All results below come from a machine-learned surrogate that estimates what the named method would give; none is a calculation or measurement. Some random noise has been added.

Going by ML-r2SCAN, the relaxed adhesion energy (work per area to split the interface, minimized over which surface keeps the impurity) for an interface holding 10.0 atoms of Mg per square nanometre between Ir(111) and Sr-ended orthorhombic perovskite-type SrHfO3(010) (remark: not checked against measurements) should be 0.4 J/m².
The separation energy per unit area (after relaxation, impurity kept on the side that minimizes the energy) that ML-r2SCAN assigns to the Au(001)/TiSi(110) (FeB structure) junction incorporating Zr at an areal density of 9.9 nm^-2 (remark: not checked against measurements) is 3.0 J/m².
The predicted relaxed interfacial work of separation for the In(101)/Co2Si-type Ni2Si(210) stack with C impurities at 4.8e14 cm⁻² between the layers (remark: this method has passed no lab check, and failed one on pairs that react), using ML-r2SCAN+rVV10, is 1.7 J/m2.
Within ML-r2SCAN, the work of separation (relaxed separated slabs minus the joined interface, per unit area, with the impurity on its preferred side) for a layer of Re(0001) on a substrate of VB(111) (CrB structure) with Cl at a coverage of 0.88 ML sandwiched between them (remark: not checked against measurements) comes to 1.9 J/m².
The ML-r2SCAN value of the interfacial work of separation for the Ti(0001)/Ti-ended Mn5Si3-type Ti5Si3(10-11) junction incorporating a sheet density of 2.5e14 C atoms per cm² (remark: not checked against measurements) is about 4.1 J/m2.
Method: ML-r2SCAN+rVV10; property: interfacial work of separation (both surfaces relaxed, impurity retained by the one that binds it more strongly); structure: Co(0001) on delafossite-type PtCoO2(01-12) with B at a dose of 5.8e14 cm^-2 between them (remark: this method has passed no lab check, and failed one on pairs that react); value: 2.6 J/m².
With ML-r2SCAN+rVV10, the relaxed adhesion energy (work per area to split the interface, minimized over which surface keeps the impurity) for an interface holding 1.3e15 atoms/cm² of S between Na(110) and fluorite-type SrF2(111) (remark: this method failed a lab check: a work of adhesion's change between two substrates) is 0.38 J/m2.
For Sn(100) on CuAl2-type Mo2B(101) with a sheet density of 5.8e14 Mn atoms per cm² trapped beneath the film (remark: not checked against measurements), the ML-r2SCAN separation energy per unit area (after relaxation, impurity kept on the side that minimizes the energy) is 2.79 J/m².
The ML-r2SCAN+rVV10 work of adhesion (energy per area to part the interface into relaxed surfaces, leaving the impurity where the energy is lower) for the Sn(100)/LiNbO3(11-20) (lithium niobate structure) boundary decorated with an amount of Cl equivalent to 0.58 ML (remark: this method failed a lab check: a work of adhesion's change between two substrates) is 0.7 J/m2.
The ML-r2SCAN relaxed adhesion energy (work per area to split the interface, minimized over which surface keeps the impurity) for Ag(111) on TiSi2(001) (C49 structure) with an amount of P equivalent to 2/3 ML where the two meet (remark: not checked against measurements) is 0.9 J/m2.
System: W(110) on Si-ended Ti3SiC2(0001) (312 MAX structure) with Cr at 0.83 monolayer coverage trapped beneath the film (remark: not checked against measurements); functional: ML-r2SCAN; work of separation after relaxation: 4.7 J/m2.
Entry for the W(110)-on-HfN(110) (rock salt structure) interface carrying 10.4 P atoms per square nanometre (remark: not checked against measurements): ML-r2SCAN work of separation (relaxed separated slabs minus the joined interface, per unit area, with the impurity on its preferred side) = 2.7 J/m2.
The predicted relaxed work of adhesion for NaCl(110) (rock salt structure) covered first with 3.0 N atoms per square nanometre and then with Fe(110) (remark: not checked against measurements), using ML-r2SCAN, is 0.69 J/m².
